K15 Se14 (space group R-3) / ML-r2SCAN+rVV10 / modulus of elasticity in shear: 9.7 GPa